According to ML-r2SCAN+rVV10, Sr2AlGe3 (001) [Fddd, orthorhombic] has a surface energy per unit area of 0.78 J m⁻². At the ML-r2SCAN level, ordered K0.5Rb0.5TcO4 [P2_1/m, monoclinic] (remark: without LO-TO splitting) shows a highest phonon wavenumber at q = 0 (without LO–TO splitting) of 985 cm-1. According to ML-r2SCAN+rVV10, monolayer MoS2 on Ti(10-11) has a rigid work of separation of 3.86 J m⁻². At the ML-PBEsol level, Ca2Pt2Ge [C2/c] shows a modulus of elasticity in shear of 37.5 GPa. According to ML-r2SCAN with HSE06 band edges, an ErH2/In2AsP(001) Schottky contact (remark: this method failed a lab check; 4f levels left out) has a barrier height Φ_Bn of -0.31 eV. According to ML-r2SCAN, Cu4CaP3 [P4/mmm, tetragonal] has a plasma energy ħω_p of 4.27 eV. According to ML-r2SCAN, Bi14Zr7HfCa9S46 [R-3m, rhombohedral] has a heat of formation of -1.31 eV/atom. At the ML model of the study of a defect (r2SCAN, against HSE06's band edges) level, Li at an interstitial site (Li_i) in anti-K2NiF4-type Ca4P2O (remark: further charges may be stable) shows a defect formation energy for a midgap Fermi level, minimized over the allowed atomic chemical potentials of 0.16 eV. At the ML model of a dielectric-dependent hybrid + SOC level, the β-AlxIn1−xGaO3 (x = 0.75)/β-(AlxGa1−x)2O3 (x = 0.75) interface, pseudomorphic on β-Al0.25Ga1.75O3(−201) (remark: this method failed a lab check) shows a band offset VBM(β-Al0.75In0.25GaO3) − VBM(β-Al1.5Ga0.5O3) of 0.45 eV. According to ML-r2SCAN+U and HSE06, Ni3Mn6MgGeO16 [R3m, rhombohedral] has an ε_s of 11.0. At the ML-r2SCAN+U level, NaBFeWO6 [P2_1, monoclinic] shows a bulk modulus B_0 of 117 GPa. According to ML-r2SCAN, Sb3O4Cl [P2/c, monoclinic] (remark: without LO-TO splitting) has a highest phonon wavenumber at q = 0 (without LO–TO splitting) of 749 cm-1. At the ML-r2SCAN+rVV10 with HSE06 band edges level, the CaO2(001) (I4/mmm)/ScPtSb(100) (F-43m) heterojunction shows a band offset VBM(CaO2) − VBM(ScPtSb) of -2.60 eV. According to ML-r2SCAN+rVV10, the (100) surface of KNaAgP [P21/m] has a surface energy per unit area of 0.42 J m⁻². According to ML-r2SCAN, AlTi3 [Pm-3m, cubic] has a ρ(300 K) of 45.3 μΩ·cm. According to ML-r2SCAN, Sr2NF [R-3m, rhombohedral] has a predicted VBM–CBM gap of 1.87 eV. At the ML-r2SCAN level, SiMoO2 [P2_1, monoclinic] shows a bulk modulus B_0 of 142 GPa. At the ML-r2SCAN level, Cu3CaGe2 [P6_3/mmc, hexagonal] shows a predicted VBM–CBM gap of 0.00 eV. At the ML-r2SCAN level, Fe0.45Ca0.25B0.3 metallic glass (remark: a learned potential made the glass; the modulus is about 15% above a fully relaxed glass's) shows a modulus of elasticity of 74 GPa. At the ML-r2SCAN level, Rh2ThHf [P4/mmm, tetragonal] shows a bulk modulus B_0 of 150 GPa. At the ML-r2SCAN+rVV10 level, C12H22SiTi [P21] shows a predicted VBM–CBM gap of 2.71 eV. According to ML-r2SCAN+rVV10, SnCdPt2 [Fm-3m, cubic] has a modulus of elasticity in shear of 24.4 GPa. At the ML-r2SCAN with HSE06 band edges level, Al on Sn's site in Zn2SnSiAs4 [I-4] (remark: further charges may be stable) shows an ε(0/-) − E_v of 0.01 eV. According to an ML model of the study of adsorption in HSE06+D4 (starting from r2SCAN's structures), SnZnCu2Te3Se (10-1) [Cm, monoclinic] has a ΔE_O* (HSE06+D4) of 1.68 eV.